{"compound": "a-Si–Al–Y–O–N (24.5 at.% Si, 10.3 at.% Al, 4.7 at.% Y, 38.7 at.% O and 21.8 at.% N)", "method": "ML-r2SCAN", "remark": "a learned potential made the glass", "formation energy E_f [eV/atom]": -2.33}
{"compound": "amorphous Ta53Ti24Hf23 oxide", "method": "ML-r2SCAN", "remark": "a learned potential made the glass", "static dielectric constant": 20.3}
{"compound": "GeNb2MoS6", "space_group": "P6322, hexagonal", "method": "ML-r2SCAN+D4", "G-modulus [GPa]": 51}
{"compound": "FrRb4F5", "space_group": "C2", "method": "ML-r2SCAN", "m_e* [m0]": 0.47}
{"compound": "TlSb3F18", "space_group": "P-3, trigonal", "method": "ML-r2SCAN+rVV10", "m_e* [m0]": 0.98}
{"compound": "praseodymium bromide PrBr3", "space_group": "C2/m, monoclinic", "method": "ML-r2SCAN", "enthalpy of formation [eV/atom]": -2.15}
{"compound": "bilayer Ni2PTe2", "method": "ML-r2SCAN+rVV10", "remark": "this method failed a lab check", "work of adhesion [J/m^2]": 0.361}
{"compound": "Mn2SbPO7", "space_group": "Cm", "method": "ML-r2SCAN+U", "effective hole mass [m0]": 5.6}